| Compound | Theory | Mass density [g/cm3] |
|---|---|---|
| non-crystalline S₀.₅Te₀.₄₁Si₀.₀₉ | an ML model of a learned potential | 3.80 |
| non-crystalline calcium silicon magnesium oxynitride (Si/(Ca+Si+Mg) = 0.46, Mg/(Ca+Si+Mg) = 0.04, N/(N+O) = 0.27) | an ML model of a learned potential | 3.13 |